1. LaRh2SbP (space group P4/nmm): ML-r²SCAN interband imaginary permittivity ε″ at 5 eV 8.6
2. SrPb4O5 (space group Pmc21): ML-r²SCAN+rVV10 estimated lowest direct bandgap 2.18 eV